Machine-learning estimates, not calculations

Ba(110) on CaCO3(10−14) (calcite structure) was studied in ML-r2SCAN+rVV10 (remark: this method failed a lab check: a work of adhesion's change between two substrates), where its work of separation equals 0.54 J m-2.